These calculated values have been blurred a little, so none is exact

compound	symmetry	case	functional	remark	result
wurtzite GaN	P63mc	Li on Ga's site next to Sc on Ga's site	approximate HSE06	-	location of ε(+1/0) above the valence band edge 0.26 eV
monoclinic ZrO2	P21/c	Ca atom occupying a Zr site paired with Ti replacing a Zr atom	approximate HSE06	the host may rearrange around Ca_Zr–Ti_Zr(0)	0/-2 level, VBM-referenced 1.33 eV
baddeleyite-type HfO2	-	Ba-on-Hf substitution with a single H interstitial as its nearest neighbour	approximate HSE06	the host may rearrange around Ba_Hf(0)	neutral complex dissociation energy 4.7 eV
4H-SiC	-	As substituting for Si adjacent to the B-on-C substitution	approximate HSE06	-	pair binding energy (As_Si(+1) + B_C(-1) → As_Si–B_C(0)) 1.22 eV
wurtzite AlN	-	complex of a B atom occupying an Al site and a missing Al atom	approximate HSE06	B_Al–v_Al can rearrange into a lower defect	-1/-2 charge-state transition energy above the VBM 2.73 eV